Neural-network predictions for known or invented materials (not simulated directly).

Calculations on a (112̄3) slab of rhombohedral BrClMn in R3̄m with ML-r2SCAN+rVV10 yield a surface energy of 0.3 J/m2.